Approximate values from a learned model for materials that may not exist

ML-r²SCAN+rVV10 gives Fm-3m LiF(100) on P3121 S(10-10) (remark: this method failed a lab check) a work of interfacial separation of 0.2 J m-2. ML-r²SCAN+rVV10 predicts that Fd-3m HfMo2(111) on I4/mmm SnF4(001) (remark: this method failed a lab check) has a work of interfacial separation of 3.5 J m-2.